Machine-learning estimates, not calculations

compound; method; remark; result
hexagonal Zr₅Si₃ (10-10) on an orthorhombic Co₂Si (100) substrate; estimated r²SCAN+rVV10; -; work of separation per unit area 5.06 J m⁻²
cubic LaPb₃ (100) on a cubic RbGeI₃ (110) substrate; estimated r²SCAN+rVV10; this method failed a lab check: work of separation; work of separation per unit area 0.58 J m⁻²
TaN (11-20) (P-6m2) on a chalcopyrite AgInTe₂ (110) substrate; estimated r²SCAN+rVV10; this method failed a lab check: work of separation; work of separation per unit area 1.87 J m⁻²
tetragonal MgSiAs₂ (001) on a tetragonal Sr₂ZnN₂ (001) substrate; estimated r²SCAN+rVV10; -; work of separation per unit area 0.56 J m⁻²
tetragonal Y₂BiO₂ (101) on a rhombohedral AlF₃ (11-20) substrate; estimated r²SCAN+rVV10; this method failed a lab check: work of separation; work of separation per unit area 0.87 J m⁻²
tetragonal MgSiAs₂ (101) on a trigonal BaZnO₂ (01-12) substrate; estimated r²SCAN+rVV10; -; work of separation per unit area 1.68 J m⁻²
hexagonal Hf₅Ge₃ (0001) on a rhombohedral MgAl₂Se₄ (0001) substrate; estimated r²SCAN+rVV10; this method failed a lab check: work of separation; work of separation per unit area 0.7 J m⁻²
F-43m GaP(110) on Pnma CaTiO3(001); estimated r²SCAN+rVV10; -; work of separation per unit area 1.2 J m⁻²
fcc Au (100) on an orthorhombic SrNbO₃ (101) substrate; estimated r²SCAN+rVV10; -; work of separation per unit area 2.03 J m⁻²
Fm-3m NiSi2(110) on I4/mmm TiAl3(112); estimated r²SCAN+rVV10; -; work of separation per unit area 2.58 J m⁻²
film of Ru (0001) on CaTiO₃ (001); estimated r²SCAN+rVV10; this method failed a lab check: a work of adhesion's change between two substrates; interface separation energy 1.31 J m⁻²
film of Ca (111) on N-terminated ε-TaN-type TaN (11−21); estimated r²SCAN+rVV10; this method has passed no lab check, and failed one on pairs that react; interface separation energy 2.64 J m⁻²